Surrogate-model predictions (not calculations):

ML-r²SCAN+rVV10 with HSE06 band edges gives an AlP(110) (F-43m)/Cs2TeCl6(110) (Fm-3m) junction a valence offset (film less substrate) of 1.6 eV.